A fitted model's guesses for materials that may not exist.

amorphous Si0.9Sc0.1O1.95 on GaN | ML-r2SCAN with hybrid band edges (remark: a learned potential made the glass; this method failed a lab check) | electron barrier: 4.0 eV
AlTe (Pnnm) | ML-r2SCAN and r2SCAN+rVV10 | static permittivity: 10
Nb impurity in HCP Co at T = 600 K | ML-r2SCAN meta-GGA | free energy of segregation to grain boundaries: -0.5 eV
quadruple perovskite SrCu₃Sn₄O₁₂ | ML-r2SCAN meta-GGA | mean electron mass: 6 electron masses
amorphous As62Ge11Se27 | ML-r2SCAN meta-GGA (remark: a learned potential made the glass) | static dielectric constant: 13
C₁₆H₂₄N₆O₂₂ (P1̄) | ML-r2SCAN+rVV10 | energy of formation: -0.7 eV per atom
Dy₂VO₅ (P2₁/c) | ML-r2SCAN+U and HSE06 | static permittivity: 15
Ge–Sb–Te–Se glass (9 at.% Ge, 23 at.% Sb, 23 at.% Te and 45 at.% Se) | ML-r2SCAN+D3 (remark: a learned potential made the glass) | formation energy: -0.1 eV/atom
Ag3O2(CO3)2 (P21/c), Cl on O's site | ML-DD-RSH-CAM (remark: further charges may be stable) | transition level above valence band (+1/0): 1.2 eV
Ba₂NpTa₄NbO₇ (P1̄) | ML-r2SCAN meta-GGA | shear modulus: 86 GPa
Hf₀.₆₃Sc₀.₃₇Ox glass | ML-r2SCAN with HSE06's shift (remark: a learned potential made the glass; this method failed a lab check) | predicted Tauc gap: 5.4 eV
Ag₂MgCrF₇ (Imma) | ML-r2SCAN+U | mean electron mass: 0.6 electron masses
P42/n Zr3Si(110) on Pnma Rb2ZnCl4(001) | ML-r2SCAN+rVV10 with HSE06 band edges (remark: this method failed a lab check) | electron barrier: 0.8 eV
La₃MnSi₅ (Fdd2) | ML-r2SCAN meta-GGA | shear modulus: 55 GPa
amorphous Zr38Al32Hf30 oxynitride with 15% N | ML-r2SCAN meta-GGA (remark: a learned potential made the glass) | static dielectric constant: 19
Ga7B3 (C2/m) | ML-r2SCAN meta-GGA | energy of formation: 0.1 eV per atom